## AgCu₂TaS₄ (P4̄2m)
ML-DFT (r2SCAN) results
mh*: 0.97 m₀

## RbErP₄O₁₂ (P2₁/c)
ML-DFT (r2SCAN) results
mh*: 20.8 m₀